Estimated by a model fitted to DFT

crystal  symmetry  case  theory  remark  result
cubic diamond (carbon)  -  substitutional S next to substitutional Au (S_C–Au_C)  ML-estimated HSE06  -  binding energy (positive if they attract) (Au_C(-1) + S_C(+1) → Au_C–S_C(0)) 4.7 eV
cubic yttrium sesquioxide  Ia-3, no. 206  Zn-for-Y substitution next to a N-for-O substitution (Zn_Y–N_O)  ML-HSE06  shallow levels aren't counted  transition level below conduction band (+4/+3) 5.36 eV
HfZrO4  Pc  Cd on Zr's site next to Re on Hf's site, an ordered alloy  ML-HSE06  -  binding energy (positive if they attract) (Cd_Zr(-2) + Re_Hf(-2) → Cd_Zr–Re_Hf(-4)) -0.3 eV
cubic BAs  F-43m  Mg on B's site next to Si on As's site  ML-HSE06  -  binding energy (positive if they attract) (Fermi level at the conduction band's bottom) -0.84 eV